# Properties predicted by machine learning for materials that may not exist

Mg₃N₂ in Ia-3, no. 206, Mg-site Fe
functional: ML-r²SCAN with HSE06 band edges
remark: further charges may be stable
(0/-1) defect level above the top of the valence band: 3.03 eV

monolayer ZrS3 on Pt3Sn(111)
functional: ML-r²SCAN+rVV10
unrelaxed work of separation W_sep: 0.86 J/m2